Predictions of a model fitted to DFT:

At the ML-r2SCAN level, the (10-10) surface of KIrSeS in P-3m1 shows an ionization energy of 3.53 eV. At the ML-r2SCAN level, a (100)-oriented surface of Sr<sub>6</sub>Zr<sub>2</sub>SnO<sub>10</sub>S<sub>2</sub> in P-1, no. 2 shows an ionization energy of 5.20 eV. According to ML-r2SCAN+rVV10, a (010)-oriented surface of LiTlMgSe<sub>3</sub> in Cm, no. 8 has an ionization energy of 6.16 eV. According to ML-r2SCAN, a (111)-oriented surface of Na<sub>2</sub>MgTiS<sub>4</sub> in P2/m, no. 10 has an ionization energy of 5.27 eV. At the ML-r2SCAN level, a (111)-oriented surface of Y<sub>3</sub>NdS<sub>6</sub> in Ia-3, no. 206 (remark: 4f levels left out) shows an ionization energy of 5.95 eV. At the ML-r2SCAN level, a (10-1)-oriented surface of Mg<sub>2</sub>Hf<sub>5</sub>O<sub>12</sub> in P-1, no. 2 shows an ionization energy of 6.49 eV. According to ML-r2SCAN, a (10-12)-oriented surface of Rb<sub>2</sub>Ba<sub>3</sub>TlSi<sub>3</sub>H<sub>3</sub>O<sub>12</sub> in P6<sub>3</sub>/mmc, no. 194 has an ionization energy of 4.27 eV. According to ML-r2SCAN+rVV10, the (100) surface of RbZnH3 in I4/mmm has an ionization energy of 5.05 eV. At the ML-r2SCAN+rVV10 level, the (0001) surface of AgScTe2 in R-3m shows an ionization energy of 4.41 eV. At the ML-r2SCAN level, the (130) surface of ScGe3N5 in I4/m shows an ionization energy of 5.10 eV. According to ML-r2SCAN+U+rVV10, a (010)-oriented surface of RhHVO<sub>3</sub>·H<sub>2</sub>O in Cc, no. 9 has an ionization energy of 4.46 eV. According to ML-r2SCAN, a (110)-oriented surface of HfH<sub>2</sub>TeO<sub>6</sub> in P1, no. 1 has an ionization energy of 7.45 eV. At the ML-r2SCAN level, a (100)-oriented surface of SrGaAlS<sub>4</sub> in P4/nbm, no. 125 shows an ionization energy of 6.69 eV. At the ML-r2SCAN+rVV10 level, a (010)-oriented surface of Rb<sub>2</sub>NaIn<sub>5</sub>As<sub>4</sub>N<sub>2</sub> in P2<sub>1</sub>2<sub>1</sub>2<sub>1</sub>, no. 19 shows an ionization energy of 3.62 eV. According to ML-r2SCAN, a (001)-oriented surface of CaAc<sub>2</sub>Se<sub>2</sub>F<sub>4</sub> in I4/mmm, no. 139 has an ionization energy of 6.39 eV. According to ML-r2SCAN+rVV10, a (203)-oriented surface of La<sub>2</sub>TiS<sub>5</sub> in Pnma, no. 62 has an ionization energy of 5.51 eV. According to ML-r2SCAN, a (100)-oriented surface of ErAsO<sub>4</sub> in I4<sub>1</sub>/amd, no. 141 (remark: 4f levels left out) has an ionization energy of 7.86 eV. According to ML-r2SCAN+rVV10, the (010) surface of Li4Ca3Sn2N6 in C2/c has an ionization energy of 3.66 eV. According to ML-r2SCAN+U, the (110) surface of YAmO3 in Pna21 has an ionization energy of 3.74 eV. According to ML-r2SCAN+D4, a (11-20)-oriented surface of lithium iodide (LiI) in P-3m1, no. 164 has an ionization energy of 6.53 eV. At the ML-r2SCAN level, a (111)-oriented surface of BiSc<sub>3</sub>Te<sub>6</sub> in Ia-3, no. 206 shows an ionization energy of 5.28 eV. According to ML-r2SCAN+rVV10, the (120) surface of Zn2S3 in Pna21 has an ionization energy of 5.76 eV. According to ML-r2SCAN, a (110)-oriented surface of TiSn<sub>2</sub>O<sub>6</sub> in Pbcn, no. 60 has an ionization energy of 7.48 eV. At the ML-r2SCAN+rVV10 level, a (001)-oriented surface of InBS<sub>3</sub> in P2<sub>1</sub>/c, no. 14 shows an ionization energy of 6.36 eV. At the ML-r2SCAN+rVV10 level, a (010)-oriented surface of Ba(OH)<sub>2</sub>·H<sub>2</sub>O in Pmc2<sub>1</sub>, no. 26 shows an ionization energy of 5.62 eV. According to ML-r2SCAN, the (110) K2ZnGeS4 surface in C2/c has an ionization energy of 4.58 eV. According to ML-r2SCAN, a (0001)-oriented surface of thallium hexafluorogermanate (Tl<sub>2</sub>GeF<sub>6</sub>) in P-3m1, no. 164 has an ionization energy of 7.59 eV. According to ML-r2SCAN, a (10-2)-oriented surface of Er(SO<sub>3</sub>)F in P2<sub>1</sub>, no. 4 (remark: 4f levels left out) has an ionization energy of 6.90 eV. According to ML-r2SCAN, a (11-21)-oriented surface of K<sub>4</sub>Zr<sub>5</sub>O<sub>12</sub> in P-3m1, no. 164 has an ionization energy of 4.83 eV. At the ML-r2SCAN level, a (301)-oriented surface of WGeO<sub>5</sub> in Pnma, no. 62 shows an ionization energy of 8.21 eV. At the ML-r2SCAN+rVV10 level, a (110)-oriented surface of AuP<sub>2</sub>S<sub>6</sub> in Fdd2, no. 43 shows an ionization energy of 6.05 eV. At the ML-r2SCAN+rVV10 level, a (11-20)-oriented surface of Cd<sub>2</sub>TeS in R3m, no. 160 shows an ionization energy of 5.61 eV.